Read every value below as a machine-learned estimate of what the stated method would give, not as a calculation or measurement. Some random noise has been added.

The surrogate r2SCAN number for the segregation energy per atom (most stable interface position minus a position inside the semiconductor) of CuGa2 on Si(111) with a single Mn interstitial at the interface (remark: an idealized interface) is about -1.38 eV.
The surrogate r2SCAN prediction for the interfacial segregation energy of substitutional Zn at the boundary between Si(110) and a film of Ti (remark: an idealized interface) is -1.52 eV.
For the segregation energy (energy change on moving the dopant from inside the semiconductor to its most stable interface site) for a single Zn atom replacing Ge at the plane of contact between Li and Ge(110) (remark: an idealized interface), the surrogate r2SCAN value is about -1.13 eV.
In the surrogate r2SCAN description of the Be_Ge substitutional defect at the boundary between Ge(001) and a film of Ni2P (remark: an idealized interface), the interface segregation energy (lowest-energy interface site minus semiconductor bulk site) is -0.9 eV.
For the Ni_i defect in the interfacial region of Bi/Si(001) (remark: an idealized interface), the interfacial segregation energy expected from surrogate r2SCAN is -0.6 eV.
Applied to Te occupying one Si site at the interface that Si(110) forms with ZrB12 (remark: an idealized interface), surrogate r2SCAN gives the interface segregation energy (lowest-energy interface site minus semiconductor bulk site) as -1.3 eV.
